Task: estimate the ML-r2SCAN meta-GGA result for Ca$_9$Ni$_6$Ge$_2$As$_2$P$_{12}$Pt$_6$ in P$\bar{3}$m1.
Answer: predicted band gap 0.00 eV

Task: estimate the ML-r2SCAN with HSE06 band edges result for BaSi on O-terminated diamond(111) (remark: this method failed a lab check).
Answer: electron barrier 3.27 eV

Q: What does ML-r2SCAN meta-GGA give for Ba11LaMg2Ga12Au2 in I-42m?
A: The energy of formation is -0.50 eV/atom.

Task: estimate the ML-r2SCAN meta-GGA result for Sc$_2$Au$_5$Bi$_3$(101) surface in Ibam.
Answer: work function 4.26 eV

Task: estimate the ML-r2SCAN with HSE06 band edges result for O vacancy in SrAlTaO5 in C2/c (in the growth that favours it most) (remark: further charges may be stable).
Answer: formation energy with Fermi level in mid gap -0.72 eV

Q: What does ML-r2SCAN meta-GGA give for GaPtAl2 in Pmmn?
A: The predicted band gap is 0.00 eV.

Task: estimate the ML-r2SCAN meta-GGA result for amorphous La56Si44 oxynitride with 28% N (remark: a learned potential made the glass).
Answer: static dielectric constant 18.4

Task: estimate the ML-r2SCAN with HSE06 band edges result for antisite nitrogen on the tantalum sublattice in Ba$_2$YTa$_2$Mn$_2$N$_7$ in P2$_1$ (remark: further charges may be stable).
Answer: transition level above valence band (0/-1) 1.44 eV

Q: What does ML-r2SCAN with HSE06 band edges give for a zirconium-for-yttrium substitution in YLa$_3$Se$_6$ in P2$_1$/m (remark: further charges may be stable)?
A: The transition level above valence band (+1/0) is 1.35 eV.

Task: estimate the ML-r2SCAN meta-GGA result for the (110) surface of Ca3ZnGa2 in Cmmm.
Answer: work function 3.03 eV

Q: What does ML-r2SCAN with HSE06's shift give for Te-Ta-As glass (35 at.% Ta and 21 at.% As, balance Te) (remark: a learned potential made the glass; this method failed a lab check)?
A: The predicted Tauc gap is 1.53 eV.

Q: What does ML-r2SCAN meta-GGA give for AlZn$_6$InCu$_4$W$_6$ in Immm?
A: The plasma frequency is 3.40 eV.

Task: estimate the ML-r2SCAN meta-GGA result for Y$_8$MgAl$_7$In$_7$Ga in F$\bar{4}$3m.
Answer: shear modulus 42.3 GPa

Task: estimate the ML-r2SCAN+rVV10 result for P4/mmm MnIr(101) on Fm-3m LaBi(100) (remark: this method failed a lab check).
Answer: work of separation 2.24 J/m²

Task: estimate the ML-r2SCAN+rVV10 result for Ag2MgGeS4 in Pmn21.
Answer: hole mass 1.16 m_e

Q: What does ML-r2SCAN meta-GGA give for a dilute Bi dopant in Mn (manganese) in P4$_1$32?
A: The heat of solution from its element is 0.86 eV.

Task: estimate the ML-evGW0 result for Zr(CO$_3$)$_2$ (zirconium(IV) carbonate) in Fdd2.
Answer: predicted band gap 7.60 eV

Q: What does ML-r2SCAN meta-GGA give for Sr$_3$ZnGa(021) surface in Cmcm?
A: The work function is 2.57 eV.

Task: estimate the ML-HSE06 + SOC result for Al0.9375Ga0.0625Sb/Cd0.625Mg0.375S0.0625Se0.9375 on GaP(110) (remark: this method failed a lab check).
Answer: hole barrier from the first layer into the second 1.80 eV

Task: estimate the ML-r2SCAN with HSE06 band edges result for Ga on S's site in CaGa2S4 in Cccm (in the growth that favours it most) (remark: further charges may be stable).
Answer: formation energy with Fermi level in mid gap 2.86 eV

Task: estimate the ML-r2SCAN meta-GGA result for manganese tungsten oxide (MnWO4) in Cm.
Answer: bulk modulus 113 GPa

Task: estimate the ML-HSE06 + SOC result for the In$_{0.5}$Al$_{0.5}$As$_{0.875}$P$_{0.125}$/In$_{0.375}$Al$_{0.625}$As$_{0.875}$Sb$_{0.125}$ interface grown on GaAs(001) (remark: this method failed a lab check).
Answer: hole barrier from the first layer into the second -0.25 eV

Q: What does ML-r2SCAN+U give for Ga$_2$BiCrO$_6$ in P2$_1$/c?
A: The bulk modulus is 167 GPa.

Q: What does ML-r2SCAN meta-GGA give for crystalline Ru$_3$Ti/a-HfO$_2$ (remark: a learned potential made the glass)?
A: The unrelaxed work of separation is 2.91 J/m².